Estimated by a model fitted to DFT

* CoAl(110)/AlN(112̄0) (wurtzite type) stack: surrogate r²SCAN+rVV10 (remark: this method failed its lab check) separation work 2 J/m²
* R-3m PtCoO2(01-12) on P21212 Pd7Se4(010): surrogate r²SCAN+rVV10 ideal work of separation (W_sep) 1.6 J/m²
* InS(010) [Pnnm]/Be₂C(111) [Fm3̄m] interface: surrogate r²SCAN+rVV10 ideal work of separation (W_sep) 0.6 J/m²
* Pt₂Si(100) [I4/mmm]/In(001) [I4/mmm] interface: surrogate r²SCAN+rVV10 ideal work of separation (W_sep) 2.3 J/m²